Estimates for ideal, clean interfaces

When orthorhombic Y3Ge5 (010)/rhombohedral As (0001) is calculated with ML-r2SCAN+rVV10, the W_sep is 0.73 J/m2.